Estimated by a model fitted to DFT

BaMg<sub>2</sub>As<sub>2</sub> (0001) deposited on SrCl<sub>2</sub> (111) was studied in estimated r2SCAN+rVV10, where its ideal work of separation (W<sub>sep</sub>) equals 0.3 J/m^2. LaH<sub>2</sub> (110) deposited on Ba<sub>3</sub>V<sub>2</sub>O<sub>8</sub> (0001) was studied in estimated r2SCAN+rVV10 (remark: this method failed a lab check: work of separation), where its ideal work of separation (W<sub>sep</sub>) equals 0.6 J/m^2. WC (10-10) deposited on Nb<sub>3</sub>Pt (110) was studied in estimated r2SCAN+rVV10, where its ideal work of separation (W<sub>sep</sub>) equals 5.5 J/m^2. HoTl (100) deposited on PaN (100) was studied in estimated r2SCAN+rVV10, where its ideal work of separation (W<sub>sep</sub>) equals 2.2 J/m^2. RuSi (110) deposited on BaZnOS (110) was studied in estimated r2SCAN+rVV10, where its ideal work of separation (W<sub>sep</sub>) equals 1.8 J/m^2. Within estimated r2SCAN+rVV10, the Mg (0001)/Si-terminated Mo<sub>5</sub>Si<sub>3</sub> (110) interface (remark: this method has passed no lab check, and failed one on pairs that react) is found to have a separation work of 1.8 J/m^2. Within estimated r2SCAN+rVV10, YCo<sub>5</sub> (11-21) deposited on MgAu (110) is found to have an ideal work of separation (W<sub>sep</sub>) of 2.6 J/m^2. Within estimated r2SCAN+rVV10, Zr<sub>2</sub>Si (001) deposited on WC (10-10) is found to have an ideal work of separation (W<sub>sep</sub>) of 5.1 J/m^2. Within estimated r2SCAN+rVV10, InGaAs<sub>2</sub> (100) [zincblende (110)] deposited on FeAs<sub>2</sub> (101) is found to have an ideal work of separation (W<sub>sep</sub>) of 1.3 J/m^2. Within estimated r2SCAN+rVV10, AlB<sub>2</sub> (0001) deposited on ScB<sub>2</sub> (0001) is found to have an ideal work of separation (W<sub>sep</sub>) of 4.6 J/m^2. the Zr (0001)/Sr-terminated SrZrO<sub>3</sub> (101) interface was studied in estimated r2SCAN+rVV10 (remark: this method failed a lab check: a work of adhesion's change between two substrates), where its separation work equals 1.5 J/m^2. Fd-3m YRh2(110) on Fd-3m NdMg2(111) was studied in estimated r2SCAN+rVV10, where its ideal work of separation (W<sub>sep</sub>) equals 3.2 J/m^2. MgCu<sub>2</sub> (110) deposited on ZnTe (110) was studied in estimated r2SCAN+rVV10 (remark: this method failed a lab check: work of separation), where its ideal work of separation (W<sub>sep</sub>) equals 1.4 J/m^2. Cu<sub>3</sub>Au (111) deposited on HoTl (110) was studied in estimated r2SCAN+rVV10, where its ideal work of separation (W<sub>sep</sub>) equals 2.5 J/m^2. Within estimated r2SCAN+rVV10, Ga (001) deposited on NiSi (111) is found to have an ideal work of separation (W<sub>sep</sub>) of 2.5 J/m^2. Within estimated r2SCAN+rVV10, cubic GaN (110) deposited on RuTe<sub>2</sub> (100) is found to have an ideal work of separation (W<sub>sep</sub>) of 0.8 J/m^2. Within estimated r2SCAN+rVV10, CoPt (001) deposited on FeAl<sub>6</sub> (100) is found to have an ideal work of separation (W<sub>sep</sub>) of 4.5 J/m^2. Within estimated r2SCAN+rVV10, VIr<sub>3</sub> (111) deposited on LuIr<sub>2</sub> (111) is found to have an ideal work of separation (W<sub>sep</sub>) of 5 J/m^2. InTe (111) deposited on NiSi<sub>2</sub> (110) was studied in estimated r2SCAN+rVV10, where its ideal work of separation (W<sub>sep</sub>) equals 1.2 J/m^2. Within estimated r2SCAN+rVV10, AlB2-type YSi<sub>2</sub> (11-20) deposited on CaMg<sub>2</sub>Sb<sub>2</sub> (0001) (remark: this method failed a lab check: work of separation) is found to have an ideal work of separation (W<sub>sep</sub>) of 0.9 J/m^2. the Ru (0001)/YB-terminated YB<sub>2</sub> (11−21) interface was studied in estimated r2SCAN+rVV10 (remark: this method has passed no lab check, and failed one on pairs that react), where its separation work equals 4.4 J/m^2. Within estimated r2SCAN+rVV10, Ta (100) deposited on CoSi<sub>2</sub> (111) is found to have an ideal work of separation (W<sub>sep</sub>) of 4.5 J/m^2. FeAl<sub>6</sub> (111) deposited on tetragonal MoO<sub>2</sub> (001) was studied in estimated r2SCAN+rVV10, where its ideal work of separation (W<sub>sep</sub>) equals 2.3 J/m^2. Within estimated r2SCAN+rVV10, MgCu<sub>2</sub> (111) deposited on RbPrSe<sub>2</sub> (10-14) (remark: this method failed a lab check: work of separation) is found to have an ideal work of separation (W<sub>sep</sub>) of 1 J/m^2.